Estimates, from a fitted model

For each compound: ML-estimated band gap [electronvolts]; ML-estimated CTE [ppm/K]; ML-estimated atomic volume [Å³]; ML-estimated Vickers hardness H_V [GPa]; ML-estimated melting point [K]
Al1 Li1 Se4 Zn2 3.34, 8.9, 22.7, 2.1, 1401
InTmTl<sub>2</sub>Se<sub>4</sub> 1.45, 11.2, 27.9, 1.3, 1190
Ru<sub>2</sub>InKO<sub>6</sub> 0.56, 9.7, 12.99, 9, 1496
La24BO39 5.38, 11.2, 16.60, 6.0, 2361
Ag<sub>2</sub>EuGeSe<sub>4</sub> 1.76, 13.2, 25.2, 1.6, 1098
Cd<sub>2</sub>AsSbSe<sub>5</sub> 1.47, 15.6, 26.1, 1.1, 863
BiK<sub>2</sub>I<sub>3</sub>O<sub>7</sub> 2.69, 30.6, 19.37, 2.0, 880
SrSiAg<sub>2</sub>Se<sub>4</sub> 1.60, 15.2, 24.7, 1.6, 1176
Ba<sub>3</sub>As<sub>0.15</sub>P<sub>2.85</sub>ClO<sub>10</sub> 6.48, 17.0, 16.48, 3.1, 1573
thallium phosphide 0.41, 7.9, 26.1, 2.2, 807
Ge<sub>0.2</sub>Sn<sub>0.8</sub>Se 0.90, 15.4, 26.1, 0.9, 896
Na0.03K0.97CuF3 3.09, 18.7, 13.38, 2.6, 1083
Y<sub>0.1</sub>Al<sub>0.9</sub>N 5.06, 4.9, 11.05, 17, 2292
RbAg0.08Cu0.92ZrS3 1.43, 18.2, 22.5, 2.3, 1317
Ba0.2Sr1.8ZnWO6 3.65, 11.0, 12.68, 7.9, 1908
Mg<sub>0.11</sub>Ni<sub>0.89</sub>O 3.86, 11.3, 9.20, 7.1, 2076
Sn<sub>2.55</sub>C<sub>0.45</sub>N<sub>4</sub> 2.03, 7.9, 13.15, 9, 1421
Bi<sub>1.01</sub>Sb<sub>0.99</sub>Te<sub>0.5</sub>Se<sub>2.5</sub> 0.27, 15.4, 28.6, 0.79, 934
CrNa<sub>2</sub>S<sub>4</sub> 1.58, 25.6, 23.0, 1.4, 790
ZnNa<sub>2</sub>Se<sub>2</sub>O<sub>8</sub> 4.52, 22.3, 13.61, 2.4, 854
Na<sub>0.04</sub>Li<sub>0.96</sub>NO<sub>3</sub> 4.33, 36.3, 10.06, 0.44, 525
Cs<sub>2</sub>SnBr<sub>2.83</sub>Cl<sub>3.17</sub> 3.59, 40.0, 33.3, 0.69, 773
BiFeSe<sub>3</sub> 0.32, 13.9, 24.3, 1.4, 1016
FeS<sub>3</sub>Cl<sub>4</sub>N<sub>1.8</sub>O<sub>0.2</sub> (P2<sub>1</sub>/c, No. 14) 2.40, 25.6, 24.4, 1.1, 392
NaSmP<sub>1.95</sub>As<sub>0.05</sub>S<sub>6</sub> 2.53, 18.4, 22.1, 2.2, 1057
Be0.06Zn0.94SiP2 2.15, 5.4, 18.91, 11, 1658
AgHfRbS<sub>3</sub> 1.99, 17.8, 23.8, 1.8, 1321
KBa2BCl2O3 5.89, 21.1, 22.0, 2.2, 1329
R-3m NaSc0.85Ho0.15Te2 1.47, 20.3, 28.9, 1.5, 1466
scandium iodide (R-3, No. 148) 2.68, 25.1, 38.2, 1.1, 1020
CoCu<sub>0.4</sub>Ni<sub>0.6</sub>S<sub>2</sub> (R-3m, No. 166) 0.13, 10.5, 15.29, 3.5, 1308
AlCsI<sub>3</sub> 3.41, 35.6, 43.7, 0.8, 646